Machine-learning estimates, not calculations

Crystal; Symmetry; Case; Theory; Remark; Result
4H-SiC; P63mc; magnesium-on-carbon substitution next to a phosphorus-on-carbon substitution; estimated HSE06; -; E_bind for Mg_C[2+] + P_C[+] -> (Mg_C-P_C)[3+] (positive if bound) -0.44 eV
α-quartz SiO2; P3221; aluminum-on-silicon substitution next to a hydrogen interstitial defect; ML-estimated HSE06; -; E_bind for Al_Si[0] + H_i[+] -> (Al_Si-H_i)[+] (positive if bound) 0.51 eV
beta-Ga2O3; -; zirconium-on-gallium substitution next to a chromium interstitial defect; ML-HSE06; -; E_bind for Zr_Ga[+] + Cr_i[0] -> (Zr_Ga-Cr_i)[+] (positive if bound) 0.15 eV
polar orthorhombic HfO2; Pca21; lanthanum-on-hafnium substitution next to a tungsten-on-hafnium substitution; estimated HSE06; shallow levels aren't counted; (5−/4−) charge transition level above the VBM 5.52 eV
ordered ferroelectric Hf0.5Zr0.5O2; Pc; tantalum interstitial migration, +5 charge state; ML-predicted r²SCAN; -; migration barrier 2.54 eV
rhombohedral LaAlO3; -; lanthanum antisite on the oxygen site next to a rhenium-on-aluminum substitution; surrogate HSE06; -; E_bind for La_O[0] + Re_Al[−] + e⁻ -> (La_O-Re_Al)[2−] (positive if bound) 1.96 eV
diamond cubic Si; Fd-3m; silver at a substitutional site next to zinc at a substitutional site; surrogate HSE06; -; E_bind for Ag_Si[0] + Zn_Si[0] -> (Ag_Si-Zn_Si)[0] (positive if bound) 1.8 eV
θ-Al2O3; C2/m; Sn on Al's site next to interstitial C; ML-HSE06; -; E_bind for EF = Ev + Eg/2 (positive if bound) 0.31 eV
monoclinic ZrO2; P21/c; Cd on Zr's site next to interstitial Na; ML-HSE06; -; E_bind for Cd_Zr[0] + Na_i[+] -> (Cd_Zr-Na_i)[+] (positive if bound) 0.44 eV
bixbyite In2O3; Ia-3; carbon interstitial migration, -2 charge state; ML-estimated r²SCAN; -; migration barrier 1.97 eV